Rough figures, taken from calculations and perturbed at random

Formula  Space group  System  Theory  Remark  Result
YOF  R-3m  silver migration by the interstitial mechanism, rhombohedral, charge +1  approximate r2SCAN  -  energy barrier for diffusion (excluding formation) (in all three dimensions) 2.89 eV
β-Si3N4  -  Hf_Si-V_Si complex  approximate HSE06  Hf_Si–v_Si(0) can rearrange into a lower defect; the host may rearrange around Hf_Si–v_Si(0); Hf_Si–v_Si can rearrange into a lower defect; v_Si can rearrange into a lower defect  defect-pair binding energy for Hf_Si(0) + v_Si(0) → Hf_Si–v_Si(0) 2.18 eV
monoclinic HfO2  -  complex of Al in place of one Hf atom and a La atom occupying a Hf site  approximate HSE06  the host may rearrange around Al_Hf–La_Hf(0)  (0/-2) level measured from the valence band maximum 1.69 eV
Hf0.5Zr0.5O2 in hafnia's polar orthorhombic form, with Hf and Zr in alternate (001) planes  -  Sr on the Hf sublattice in the first coordination shell of a single N atom replacing O  approximate HSE06  -  +1/0 level, VBM-referenced 2.12 eV
zinc-blende SiC  -  B_C-B_C pair  approximate HSE06  -  binding energy of the +1 complex 0.49 eV
α-quartz GeO2  P3121  F_O substitution paired with silicon at a germanium site  approximate HSE06  F_O–Si_Ge(-1) has rearranged away from the named sites  energy of the +1/-1 transition above the valence band top 4.3 eV
bromellite (BeO)  -  V_Be vacancy  approximate HSE06  -  (-1/-2) level measured from the valence band maximum 2.47 eV
hafnon (HfSiO4)  -  complex of Al replacing a Si atom and an Al_Si substitution  approximate HSE06  -  binding energy associated with Al_Si(0) + Al_Si(0) → Al_Si–Al_Si(0) 0.89 eV
litharge-type SnO  -  interstitial In atoms carrying total charge +1  approximate r2SCAN  -  hopping barrier for long-range diffusion (within the (0 0 1) plane) 0.6 eV
c-In2O3  -  W on In's site next to interstitial O  approximate HSE06  -  complex binding energy with E_F at mid-gap 1.06 eV
zinc-blende AlAs  F-43m  aluminum vacancy  approximate HSE06  v_Al can rearrange into a lower defect  transition level above valence band (0/-1) 1.11 eV
ZnO  -  Pt(i) in charge state +1, wurtzite, unpaired electrons: 1  approximate r2SCAN  -  migration energy (within the (0 0 1) plane) 0.33 eV
zinc-blende ZnTe  -  single P atom replacing Te as a nearest neighbour of P at a site normally held by Te  approximate HSE06  -  binding energy (positive if they attract) (between neutral defects) -0.01 eV
α-quartz SiO2  -  F_O-V_Si complex  approximate HSE06  the host may rearrange around v_Si(-2)  binding energy for F_O(+1) + v_Si(-2) → F_O–v_Si(-1) 5.42 eV
wurtzite GaN  -  substitutional Al on the Ga sublattice next to Ca in place of one Ga atom  approximate HSE06  -  energy of the +1/0 transition above the valence band top 0.07 eV
β-Ga2O3  -  Be_Ga-In_Ga complex  approximate HSE06  -  ε(+1/0) referenced to the valence band edge 0.52 eV
bixbyite Y2O3  -  Hf-on-Y substitution in the first coordination shell of a single N atom replacing O  approximate HSE06  -  binding energy for all-neutral constituents 3.75 eV
ZnSe  F-43m  Sb migration by the interstitial mechanism, zinc-blende, charge +1  approximate HSE06  -  rate-limiting migration barrier (in all three dimensions) 1.23 eV
α-Al2O3  -  La on Al's site next to La on Al's site  approximate HSE06  -  binding energy associated with La_Al(+1) + La_Al(+1) → La_Al–La_Al(+2) 0.14 eV
InGaZnO4  P2/m  Al_Ga-Li_Zn complex, an ordered alloy  approximate HSE06  -  ε(0/-1) − E_V 0.51 eV
cubic diamond (C)  -  first-neighbour pair formed by a vacant C site and Sn on the C sublattice  approximate HSE06  -  +1/0 level, VBM-referenced 1.04 eV
bulk 2H-MoS2  -  F on the S sublattice directly beside W occupying one Mo site  approximate HSE06  -  binding energy (positive if they attract) (between neutral defects) -0.62 eV
silicon  -  nearest-neighbor pair of the Si vacancy and In substituting for Si  approximate HSE06  -  energy of the +1/0 transition below the conduction band bottom 0.74 eV
InGaAs2  -  Cl interstitial [+1], ordered zinc-blende  approximate r2SCAN  -  activation energy for migration (within the (0 0 1) plane) 1.15 eV